Approximate values: calculated results with some random noise added.

For the Hg0.125Zn0.875S0.25Te0.75/Cd0.875Mg0.125S0.4375Te0.5625 interface, strained to GaSb (001), the approximate HSE06+SOC valence band offset (Hg0.125Zn0.875S0.25Te0.75 relative to Cd0.875Mg0.125S0.4375Te0.5625) is about 0.14 eV.
The predicted valence band offset (GaAs0.9375P0.0625 relative to In0.3125Al0.6875As0.125P0.875) for the GaAs0.9375P0.0625/In0.3125Al0.6875As0.125P0.875 interface, strained to GaAs (001), using approximate HSE06+SOC, is 0.75 eV.
For the CaTiO3/LaGaO3 interface, strained to LaAlO3 (001), the approximate dielectric-dependent hybrid+SOC valence band offset (CaTiO3 relative to LaGaO3) is about -0.05 eV.
For the β-Al0.5Ga1.5O3/β-AlIn0.5Ga0.5O3 interface, strained to β-Al0.5Ga1.5O3 (001) (remark: this method failed a lab check: barrier for holes), we find the approximate dielectric-dependent hybrid+SOC valence band offset (β-Al0.5Ga1.5O3 relative to β-AlIn0.5Ga0.5O3) to be 0.05 eV.
Modelling the In0.25Al0.75As/In0.8125Ga0.1875P interface, strained to InP (110) with approximate HSE06+SOC, one finds that the valence band offset (In0.25Al0.75As relative to In0.8125Ga0.1875P) is about 0.10 eV.
We consider the In0.6875Al0.3125As0.0625Sb0.9375/In0.5625Al0.4375Sb interface, strained to InSb (001), for which the approximate HSE06+SOC valence band offset (In0.6875Al0.3125As0.0625Sb0.9375 relative to In0.5625Al0.4375Sb) is about 0.1 eV.
This section concerns GaAs0.5625Sb0.4375/In0.4375Ga0.5625As on In0.4375Ga0.5625As(001), whose valence band offset (GaAs0.5625Sb0.4375 relative to In0.4375Ga0.5625As) in approximate HSE06+SOC is 0.5 eV.
Going by approximate dielectric-dependent hybrid+SOC, the valence band offset (β-Al0.5Ga1.5O3 relative to β-AlIn0.5Ga0.5O3) for β-Al0.5Ga1.5O3/β-AlIn0.5Ga0.5O3 on β-Al0.5Ga1.5O3(010) (remark: this method failed a lab check: barrier for holes) should be 0.06 eV.
The predicted valence band offset (AlP relative to Al0.625Ga0.375P) for the AlP/Al0.625Ga0.375P interface, strained to AlP (001), using approximate HSE06+SOC, is -0.24 eV.
Within approximate HSE06+SOC, the valence band offset (InAs0.4375P0.5625 relative to In0.75Al0.25P) for the InAs0.4375P0.5625/In0.75Al0.25P interface, strained to InP (001) comes to 0.47 eV.
Approximate HSE06+SOC predicts the valence band offset (GaAs0.5Sb0.5 relative to In0.375Al0.625Sb) for GaAs0.5Sb0.5/In0.375Al0.625Sb on InAs(001) to be 0.08 eV.
Here the valence band offset (GaAs relative to Al0.1875Ga0.8125As) for the GaAs/Al0.1875Ga0.8125As interface, strained to GaAs0.875P0.125 (110) is given by approximate HSE06+SOC as about 0.1 eV.
Going by approximate HSE06+SOC, the valence band offset (Al0.25Ga0.75As0.625Sb0.375 relative to Al0.8125Ga0.1875As0.625Sb0.375) for the Al0.25Ga0.75As0.625Sb0.375/Al0.8125Ga0.1875As0.625Sb0.375 interface, strained to Al0.5Ga0.5As (110) should be about 0.37 eV.
